Surrogate-model predictions

Task: estimate the surrogate r2SCAN+rVV10 result for pyrochlore Bi2Ru2O7(111) on top of orthorhombic Cd2GeAs4(100) (remark: this method failed a lab check: work of separation).
Answer: interfacial work of separation 1.21 J m-2

Q: What does surrogate r2SCAN+rVV10 give for R-3m RbLuSe2(0001) on P-3m1 MgO2H2(0001)?
A: The interfacial work of separation is 0.2 J m-2.

Task: estimate the surrogate r2SCAN+rVV10 result for hexagonal Y5Ge3(0001) on top of orthorhombic ThS2(001) (remark: this method failed a lab check: work of separation).
Answer: interfacial work of separation 1.98 J m-2

Task: estimate the surrogate r2SCAN+rVV10 result for monoclinic MoO2(010) on top of AlB2-type YSi2(10-11).
Answer: interfacial work of separation 1.65 J m-2

Q: What does surrogate r2SCAN+rVV10 give for tetragonal Mo5Ge3(101) on top of wurtzite-derived Zn2PN3(100) (remark: this method failed a lab check: work of separation)?
A: The interfacial work of separation is 2.06 J m-2.

Task: estimate the surrogate r2SCAN+rVV10 result for tetragonal TiAl3(112) on top of orthorhombic ZrSi(001).
Answer: interfacial work of separation 2.88 J m-2

Q: What does surrogate r2SCAN+rVV10 give for AlB2-type ThNi2(10-11) on top of cubic LiBr(100) (remark: this method failed a lab check: work of separation)?
A: The interfacial work of separation is 0.56 J m-2.

Task: estimate the surrogate r2SCAN+rVV10 result for P4/nmm ZrSiS(001) on I4/mmm Gd2BiO2(103).
Answer: interfacial work of separation 0.89 J m-2

Q: What does surrogate r2SCAN+rVV10 give for monoclinic Pd7Se2(001) on top of cubic YMg(100)?
A: The interfacial work of separation is 4.82 J m-2.

Task: estimate the surrogate r2SCAN+rVV10 result for hexagonal YCu5(10-10) on top of trigonal TiSe2(0001).
Answer: interfacial work of separation 1.98 J m-2

Q: What does surrogate r2SCAN+rVV10 give for orthorhombic HfSi(001) on top of cubic CuI(110) (remark: this method failed a lab check: work of separation)?
A: The interfacial work of separation is 1.09 J m-2.

Q: What does surrogate r2SCAN+rVV10 give for Fm-3m Pd(110) on I4/mmm TiH2(101)?
A: The interfacial work of separation is 3.49 J m-2.

Q: What does surrogate r2SCAN+rVV10 give for orthorhombic TlF(100) on top of α-Cr2O3(01-12)?
A: The interfacial work of separation is 0.52 J m-2.

Q: What does surrogate r2SCAN+rVV10 give for Cu3Au(111) on SrVO3(110) (cubic perovskite structure) (remark: this method has passed no lab check, and failed one on pairs that react)?
A: The interfacial work of separation is 0.98 J m-2.

Task: estimate the surrogate r2SCAN+rVV10 result for rock-salt NdTe(100) on top of tetragonal Mo3B2(201).
Answer: interfacial work of separation 2.07 J m-2

Q: What does surrogate r2SCAN+rVV10 give for fcc Ag(111) on top of rhombohedral NiTiO3(0001) (remark: this method failed a lab check: work of separation)?
A: The interfacial work of separation is 1.29 J m-2.